Surrogate-model predictions

Crystal & Method & Remark & Result \\
\hline
Ag(001) on SiO2(100) (rutile structure) & estimated r2SCAN+rVV10 & this method failed a lab check: a work of adhesion's change between two substrates & reversible work per unit area to separate the interface into two free surfaces 0.47 J/m2 \\
film of Th (100) on PtAl (111) & estimated r2SCAN+rVV10 & - & work per unit area to separate the interface into two free surfaces 4.03 J/m2 \\